CaFeOS (space group Cmc21)
functional: ML-r2SCAN and HSE06
static dielectric constant: 10.2

Sr2CoB6O12 (space group R-3)
functional: ML-r2SCAN+U and HSE06
static dielectric constant: 7.1